{"compound": "MgIr in contact with amorphous Al2O3", "method": "ML-DFT-r2SCAN", "remark": "a learned potential made the glass", "unrelaxed W_sep [J m-2]": 2.06}
{"compound": "Ba3Tl in contact with amorphous ZrO2", "method": "ML-DFT-r2SCAN", "remark": "a learned potential made the glass", "unrelaxed W_sep [J m-2]": 2.74}
{"compound": "SnSi3 in contact with amorphous HfO2", "method": "ML-DFT-r2SCAN", "remark": "a learned potential made the glass", "unrelaxed W_sep [J m-2]": 1.51}
{"compound": "AlSn on amorphous HfSiO4 with 2 O/nm² between them", "method": "ML-DFT-r2SCAN", "remark": "a learned potential made the glass", "unrelaxed W_sep [J m-2]": 1.26}
{"compound": "Ga in contact with amorphous HfO2", "method": "ML-DFT-r2SCAN", "remark": "a learned potential made the glass", "unrelaxed W_sep [J m-2]": 0.79}
{"compound": "AuGa in contact with amorphous SiO2", "method": "ML-DFT-r2SCAN", "remark": "a learned potential made the glass", "unrelaxed W_sep [J m-2]": 0.15}
{"compound": "Be3Mo in contact with amorphous SiO2", "method": "ML-DFT-r2SCAN", "remark": "a learned potential made the glass", "unrelaxed W_sep [J m-2]": 2.18}
{"compound": "crystalline NiRu on amorphous HfSiO4 with 4.5 O/nm² between them", "method": "ML-DFT-r2SCAN", "remark": "a learned potential made the glass", "unrelaxed W_sep [J m-2]": 1.14}
{"compound": "Pd3Zr in contact with amorphous Al2O3", "method": "ML-DFT-r2SCAN", "remark": "a learned potential made the glass", "unrelaxed W_sep [J m-2]": 1.59}
{"compound": "crystalline Lu3Pt on amorphous ZrO2", "method": "ML-DFT-r2SCAN", "remark": "a learned potential made the glass", "unrelaxed W_sep [J m-2]": 4.87}
{"compound": "crystalline Ti3AlN4 on amorphous SiO2", "method": "ML-DFT-r2SCAN", "remark": "a learned potential made the glass", "unrelaxed W_sep [J m-2]": 0.97}
{"compound": "crystalline W3CoN4 in contact with amorphous Al2O3, with 7 O/nm² at the interface", "method": "ML-DFT-r2SCAN", "remark": "a learned potential made the glass", "unrelaxed W_sep [J m-2]": 2.92}
{"compound": "crystalline MoPdN2 in contact with amorphous Al2O3, with 4.5 O/nm² at the interface", "method": "ML-DFT-r2SCAN", "remark": "a learned potential made the glass", "unrelaxed W_sep [J m-2]": 2.67}
{"compound": "crystalline NbVN2 in contact with amorphous ZrO2", "method": "ML-DFT-r2SCAN", "remark": "a learned potential made the glass", "unrelaxed W_sep [J m-2]": 2.13}
{"compound": "crystalline W3Cr on amorphous ZrO2 with 7 O/nm² between them", "method": "ML-DFT-r2SCAN", "remark": "a learned potential made the glass", "unrelaxed W_sep [J m-2]": 2.75}
{"compound": "largely disordered ZnZr in contact with amorphous ZrO2, with 2 O/nm² at the interface", "method": "ML-DFT-r2SCAN", "remark": "a learned potential made the glass", "unrelaxed W_sep [J m-2]": 4.06}
{"compound": "largely disordered BeIr on amorphous HfO2", "method": "ML-DFT-r2SCAN", "remark": "a learned potential made the glass", "unrelaxed W_sep [J m-2]": 3.10}
{"compound": "Sr3Cd in contact with amorphous ZrO2, with 2 O/nm² at the interface", "method": "ML-DFT-r2SCAN", "remark": "a learned potential made the glass", "unrelaxed W_sep [J m-2]": 3.22}
{"compound": "IrRh in contact with amorphous HfO2, with 4.5 O/nm² at the interface", "method": "ML-DFT-r2SCAN", "remark": "a learned potential made the glass", "unrelaxed W_sep [J m-2]": 2.03}
{"compound": "Ir3Sr in contact with amorphous ZrO2", "method": "ML-DFT-r2SCAN", "remark": "a learned potential made the glass", "unrelaxed W_sep [J m-2]": 2.34}
{"compound": "crystalline NiW on amorphous ZrO2", "method": "ML-DFT-r2SCAN", "remark": "a learned potential made the glass", "unrelaxed W_sep [J m-2]": 3.09}
{"compound": "Y3Pd in contact with amorphous ZrO2", "method": "ML-DFT-r2SCAN", "remark": "a learned potential made the glass", "unrelaxed W_sep [J m-2]": 4.43}
{"compound": "crystalline Ga3Sn in contact with amorphous Al2O3", "method": "ML-DFT-r2SCAN", "remark": "a learned potential made the glass", "unrelaxed W_sep [J m-2]": 0.58}
{"compound": "crystalline Os3Re in contact with amorphous HfO2", "method": "ML-DFT-r2SCAN", "remark": "a learned potential made the glass", "unrelaxed W_sep [J m-2]": 1.82}